Surrogate-model predictions

orthorhombic HfSi2(010)/B1 MgO(100) interface
functional: ML-predicted r²SCAN+rVV10
remark: this method failed a lab check: work of separation
work of separation W_sep: 0.71 J/m2

cubic LaSn3(110)/CrB-type TaB(010) interface
functional: ML-predicted r²SCAN+rVV10
work of separation W_sep: 3.25 J/m2

cubic LaPd3(110)/orthorhombic Cr3C2(001) interface
functional: ML-predicted r²SCAN+rVV10
work of separation W_sep: 3.32 J/m2

hexagonal Na3As(0001)/cubic GaN(110) interface
functional: ML-predicted r²SCAN+rVV10
work of separation W_sep: 1.21 J/m2

rhombohedral Pt2Te3(0001)/body-centered cubic Na(110) interface
functional: ML-predicted r²SCAN+rVV10
work of separation W_sep: 0.9 J/m2

bct In(001)/triclinic HfZrO4(110) [baddeleyite (110)] interface
functional: ML-predicted r²SCAN+rVV10
remark: this method failed a lab check: work of separation
work of separation W_sep: 0.79 J/m2

D03-ordered Fe3Al(100)/antiferroelectric PbZrO3(001) interface
functional: ML-predicted r²SCAN+rVV10
remark: this method failed a lab check: work of separation
work of separation W_sep: 2.27 J/m2

TaN(10-10) (P-62m)/ζ-Fe2N-type W2C(010) interface
functional: ML-predicted r²SCAN+rVV10
work of separation W_sep: 5.08 J/m2

W(110) on top of B-terminated aluminium diboride-structured ScB2(0001)
functional: ML-predicted r²SCAN+rVV10
remark: this method has passed no lab check, and failed one on pairs that react
work of separation W_sep: 6.47 J/m2

Cu(111) on top of orthorhombic perovskite-structured LaInO3(001)
functional: ML-predicted r²SCAN+rVV10
remark: this method failed a lab check: a work of adhesion's change between two substrates
work of separation W_sep: 1.34 J/m2

hexagonal Mg(0001)/tetragonal Sn(100) interface
functional: ML-predicted r²SCAN+rVV10
work of separation W_sep: 1.2 J/m2

Pmmn Cu3Sn(021) on Fm-3m ThGe(100)
functional: ML-predicted r²SCAN+rVV10
work of separation W_sep: 2.11 J/m2

FeB-type TiB(101)/β-SiB3(110) interface
functional: ML-predicted r²SCAN+rVV10
remark: this method failed a lab check: work of separation
work of separation W_sep: 4.62 J/m2

tetragonal Zr2Si(211)/face-centered cubic Au(111) interface
functional: ML-predicted r²SCAN+rVV10
work of separation W_sep: 3.14 J/m2

tetragonal AgLaOS(001)/rhombohedral CsICl2(12-32) interface
functional: ML-predicted r²SCAN+rVV10
work of separation W_sep: 0.79 J/m2

Pm-3m FeCo(110) on C2/c BiO2(100)
functional: ML-predicted r²SCAN+rVV10
remark: this method failed a lab check: work of separation
work of separation W_sep: 1.44 J/m2

P21/c MoO2(10-1) on P63/mmc BaNiO3(10-10)
functional: ML-predicted r²SCAN+rVV10
remark: this method failed a lab check: work of separation
work of separation W_sep: 0.56 J/m2

hexagonal SrAg5(0001)/rhombohedral UO2F2(0001) interface
functional: ML-predicted r²SCAN+rVV10
remark: this method failed a lab check: work of separation
work of separation W_sep: 1.2 J/m2

B1 ErAs(100)/CrSi2-type TaGe2(10-10) interface
functional: ML-predicted r²SCAN+rVV10
work of separation W_sep: 1.8 J/m2

P63/mmc Re(10-11) on Pm-3m LaZn(100)
functional: ML-predicted r²SCAN+rVV10
work of separation W_sep: 3.85 J/m2

cubic TiN(100)/cubic CdTe(110) interface
functional: ML-predicted r²SCAN+rVV10
remark: this method failed a lab check: work of separation
work of separation W_sep: 0.43 J/m2

hexagonal Hf(10-10)/tetragonal SrS2(001) interface
functional: ML-predicted r²SCAN+rVV10
remark: this method failed a lab check: work of separation
work of separation W_sep: 3.31 J/m2

Fm-3m Pt(110) on Im-3 IrP3(110)
functional: ML-predicted r²SCAN+rVV10
remark: this method failed a lab check: work of separation
work of separation W_sep: 4.35 J/m2

L12 NbRh3(110)/B1 KF(100) interface
functional: ML-predicted r²SCAN+rVV10
remark: this method failed a lab check: work of separation
work of separation W_sep: 0.87 J/m2